Machine-learning estimates, not calculations

ML-estimated HSE06 predicts that a pair made of strontium incorporated on the gallium sublattice and lithium incorporated on the gallium sublattice (Sr_Ga–Li_Ga) in wurtzite GaN (P63mc) has a pairing energy for neutral pair from neutral constituents (energy cost of separating the pair) of 1.83 eV.